Values estimated by a neural network for known or invented materials (not calculations)

a-(ZrO2)0.844(Ta2O5)0.156 | ML-r2SCAN+rVV10 (remark: a learned potential made the glass) | mass density (ρ) 6.31 g/cc
La0.5Sn0.5O1.5N0.17–Si interface | ML-r2SCAN with hybrid band edges (remark: a learned potential made the glass; this method failed a lab check) | electron injection barrier 0.26 eV
CsNbO2F2 (space group I4/mcm) | ML-r2SCAN and HSE06 | ε_inf 3.12
SiAs4Se8 (space group P1), As on Se's site | ML-HSE06 (remark: further charges may be stable) | transition level ε(+1/0) measured from the VBM 0.44 eV
trigonal Ca6TlInN4 (10-12) (space group No. 164) | ML-r2SCAN | surface energy σ 0.75 J m⁻²
Hf3C2As2 (space group P-3m1), (01-11) surface | ML-r2SCAN | meta-GGA (r2SCAN) adsorption energy for *H -0.47 eV
orthorhombic Li2SnTe3 (space group No. 44) | ML-r2SCAN+rVV10 | formation enthalpy -0.65 eV atom⁻¹
Au3Zr on an Al2O3 substrate | ML-r2SCAN (remark: a learned potential made the glass) | unrelaxed interfacial separation energy per unit area 1.37 J m⁻²
orthorhombic ordered W0.5Mo0.5S2 (space group No. 38), Nb replacing Mo | ML-r2SCAN+rVV10 with HSE06 band edges (remark: further charges may be stable) | transition level ε(0/-1) measured from the VBM 0.07 eV
hexagonal RhZr16CdC8Te6 (space group No. 174) | ML-r2SCAN | estimated band gap 0.00 eV
cubic cobalt digermanide (CoGe2) (space group No. 225), (211) surface plane | ML-r2SCAN | work function Φ 4.70 eV
monoclinic C4H6N4 (space group No. 15) | ML-r2SCAN+rVV10 | me* 3.6 m0
HfNi2Ga/6H-SiC(0001) interface | ML-r2SCAN | energy per unit interface area 1.46 J m⁻²
tetragonal Li2Mg5S6 (space group No. 137) | ML-r2SCAN+rVV10 | mh* 1.92 m0
Al0.8125Ga0.1875As0.25P0.75/AlAs on GaAs(110) | ML-HSE06 + SOC (remark: this method failed a lab check) | conduction band offset ΔEc (positive if lower in Al0.8125Ga0.1875As0.25P0.75) 0.12 eV
tetragonal SrRhGa3 (space group No. 107), neutral Ga vacancy defect, at the Ga-rich extreme | ML-r2SCAN | defect formation energy 1.45 eV
C18H6F6N2O4 (space group P21/c) | ML-r2SCAN+rVV10 | me* 5.6 m0
orthorhombic CaNi3F8 (space group No. 18) | ML-r2SCAN | static relative permittivity 6.15
trigonal FrK2I3 (space group No. 164), I diffusion via vacancies, ion charge: -1, path: the easiest | ML-r2SCAN+rVV10 on a learned potential's paths | activation energy for migration 0.58 eV
rhombohedral Ba2Ca6LaIn6Pd6 (space group No. 166) | ML-r2SCAN | Drude plasma frequency 2.65 eV
trigonal Sr3Te2S (space group No. 164) | ML-r2SCAN+rVV10 | me* 0.39 m0
tetragonal Mo3Mn (102) (space group No. 129) | ML-r2SCAN | work function Φ 4.41 eV
monoclinic CsMgAsSe3 (10-1) (space group No. 14) | ML-r2SCAN+rVV10 | surface energy σ 0.25 J m⁻²
AlSb/In0.25Al0.75As0.6875Sb0.3125 heterojunction on GaSb(001) | ML-HSE06 + SOC (remark: this method failed a lab check) | valence band offset ΔEv (positive if lower in In0.25Al0.75As0.6875Sb0.3125) 0.15 eV
tetragonal Ba4Hf3O10 (space group No. 139), Ti replacing Hf | ML-HSE06 (remark: further charges may be stable) | transition level ε(+1/0) measured from the VBM 0.46 eV
amorphous SiO2/HfO2 stack with an oxide layer whose cations are 75% tungsten and 25% phosphorus | ML-r2SCAN (remark: a learned potential made the glass; this method failed a lab check; the HfO2 is largely crystalline) | ΔVt -0.269 V
Ca0.6Zr0.4O1.4–GaN interface | ML-r2SCAN with hybrid band edges (remark: a learned potential made the glass; this method failed a lab check) | electron injection barrier 1.61 eV
monoclinic CsNbTeO6 (space group No. 8) | ML-HSE06 | estimated band gap 3.86 eV
Ni(Re) alloy at 700 K | ML-r2SCAN | grain boundary segregation free energy -0.16 eV
trigonal La6ZnGe2Te14 (space group No. 143), at T = 300 K | ML-r2SCAN | lattice contribution to thermal conductivity in the isotopically pure limit 0.74 W m-1 K-1
tetragonal BaBiF6 (space group No. 132) | ML-HSE06 | ε_inf 2.43
monoclinic C4H12AgNSe5 (space group No. 9), N self-interstitial, in the growth limit that most favours this defect | ML-r2SCAN with HSE06 band edges (remark: further charges may be stable) | defect formation enthalpy with the Fermi energy at midgap 2.55 eV